Predictions of a model fitted to DFT for known or invented materials (not simulated directly)

When Sc7Si3N2 [Cmmm] is calculated with ML-r2SCAN meta-GGA, the Debye temperature is 594 K.

We ran ML-r2SCAN+rVV10 on Sr4YSe5 [I4/mmm] and found that its Debye temperature is 286 K.

When La12ZrGa6Ag3Se29 [Cmm2, orthorhombic] is calculated with ML-r2SCAN+rVV10, the Debye temperature is 233 K.

When Ca3ScSb3 [P213] is calculated with ML-r2SCAN+rVV10, the Debye temperature is 270 K.